All results below come from a machine-learned surrogate that estimates what the named method would give; none is a calculation or measurement. Some random noise has been added.

In this work, the binding energy (positive if they attract) (between neutral defects) for Na on Ge's site next to interstitial W in zinc-blende SiGe (F-43m, an ordered alloy) at the surrogate HSE level is 2.32 eV.
For substitutional Au next to the Fe interstitial (Au_Ge–Fe_i) in α-germanium, surrogate HSE gives the binding energy (positive if they attract) (between neutral defects) as 1.2 eV.
Going by surrogate HSE, the binding energy (positive if they attract) (between neutral defects) for a pair made of a Pt interstitial and a vanadium interstitial in zinc-blende SiGe (F4̄3m, an ordered alloy) should be 0.84 eV.
Q: What is the surrogate HSE binding energy (positive if they attract) (between neutral defects) for Na on Si's site next to interstitial Ag in zinc-blende SiGe (F-43m, an ordered alloy)? A: 2.99 eV.
